Calculated results with some random noise added

{"compound": "monoclinic HfO2", "system": "Y at a site normally held by Hf directly beside an empty O lattice site", "method": "approximate HSE06", "energy gain upon Y_Hf(-1) + v_O(+1) → Y_Hf–v_O(0) [eV]": 0.41}